To the reader: each result here is what a machine-learned model estimates the named functional would give, not a calculation or measurement. Some random noise has been added.

Note on a nearest-neighbor O_Ge–Ta_i pair in germanium (Ge): binding energy (positive if they attract) (between neutral defects) with ML-predicted HSE06 is 2.77 eV.
Our ML-predicted HSE06 estimate of the complex binding energy (> 0 is attractive) for neutral defects for palladium in an interstitial position complexed with a monovacancy in diamond cubic elemental silicon (Fd-3m) is 3.67 eV.
Estimated binding energy (> 0 is attractive) for neutral pair from neutral constituents for Ba$_{Si}$-Ba$_{Si}$ in Si (ML-predicted HSE06): about 2.2 eV.
Q: What is the ML-predicted HSE06 capture energy (drop in energy on adding one neutral interstitial to the neutral cluster) for a vacant site bordered by one S in substitutional positions in silicon with an interstitial F atom attached? A: 3.1 eV.
Method: ML-predicted HSE06; property: interstitial trapping energy (energy before capture minus energy after, neutral charge states throughout); structure: the dopant-decorated vacancy Se2V in diamond cubic Si (Fd-3m) after capturing the Cr interstitial; value: about 1.7 eV.
